Neural-network predictions for materials that may not exist

## Al2O3 (R-3c), tin-for-aluminum substitution
an ML model of the study of a defect (r2SCAN, against HSE06's band edges) results
remark: further charges may be stable
mid-gap defect formation energy in the most favourable chemical-potential limit: 2.17 eV

## ordered CdSe0.25S0.75 (R3m), gold-for-selenium substitution, at the defect's most favorable μ limit
ML-r2SCAN+rVV10 with HSE06 band edges results
remark: further charges may be stable
formation energy with the Fermi level at midgap: 1.32 eV

## WSe2 (R3m), interstitial Pd
an ML model of the study of a defect (r2SCAN+rVV10, against HSE06's band edges) results
remark: further charges may be stable
mid-gap defect formation energy in the most favourable chemical-potential limit: 1.62 eV

## Mo3AlSc17O36 (P1), native oxygen interstitial, at the defect's most favorable μ limit
ML-r2SCAN with HSE06 band edges results
remark: further charges may be stable
formation energy with the Fermi level at midgap: 2.21 eV

## Al2Zn3Te6 (C2), iodine-for-tellurium substitution, at the defect's most favorable μ limit
ML-r2SCAN with HSE06 band edges results
remark: further charges may be stable
formation energy with the Fermi level at midgap: 0.98 eV

## AlTaO4 (Pbcn), Sc on Al's site
an ML model of the study of a defect (r2SCAN, against HSE06's band edges) results
remark: further charges may be stable
mid-gap defect formation energy in the most favourable chemical-potential limit: 0.77 eV

## NbTeSeI2 (P1), hydrogen in an interstitial position
an ML model of the study of a defect (r2SCAN+rVV10, against HSE06's band edges) results
remark: further charges may be stable
mid-gap defect formation energy in the most favourable chemical-potential limit: 1.58 eV

## AsNF2 (C2221), vacancy on the fluorine sublattice, at the defect's most favorable μ limit
ML-r2SCAN+rVV10 with HSE06 band edges results
remark: further charges may be stable
formation energy with the Fermi level at midgap: 1.40 eV